A fitted model's guesses for real and hypothetical materials (not calculations).

With ML-r²SCAN, we obtain for a neutral Co vacancy in ZrCo2Ru in Cmcm (Co-rich) an energy of formation of 1.4 eV. Calculations on a neutral vacant arsenic site in SbAs₃S₆ in P2₁/m (As-rich) with ML-r2SCAN+rVV10 yield an energy of formation of 1.5 eV. With ML-r²SCAN, we obtain for a neutral Ag vacancy in AgZnGaO3 in Cm (Ag-rich) an energy of formation of 0.8 eV. Calculations on a neutral vacant indium site in In₂Zr₅N₃ in R-3m (In-rich) with ML-r²SCAN yield an energy of formation of 2.7 eV.